# A fitted model's guesses for materials that may not exist (not first-principles results)

We ran ML-r²SCAN on AgAlTeSe (Cc) and found that its largest gap in the phonon spectrum is 86 cm^-1. We ran ML-r²SCAN on ScInS3 (#161) and found that its largest gap in the phonon spectrum is 5 cm^-1.